Formula  Symmetry  Functional  E_form [eV/atom]
Pr9Bi2O8 (praseodymium bismuth oxide)  P-6, hexagonal  ML-r²SCAN+rVV10  -2.85